Machine-learning estimates, not calculations

With surrogate r2SCAN+rVV10, we obtain for a film of SrCaGe(100) (Pnma) on Sr2Sn(001) (Pnma) a work of separation of 0.85 J m-2.

Calculations on a film of LuPd(100) (Pm-3m) on ZrN(100) (Fm-3m) with surrogate r2SCAN+rVV10 yield a work of separation of 3.25 J m-2.

Calculations on I4/mmm Gd2BiO2(001) on Pm-3m ZrRh3(111) with surrogate r2SCAN+rVV10 yield a work of separation of 3.13 J m-2.

Calculations on a film of LuS(100) (Fm-3m) on SrS(100) (Fm-3m) with surrogate r2SCAN+rVV10 (remark: this method failed a lab check: work of separation) yield a work of separation of 0.45 J m-2.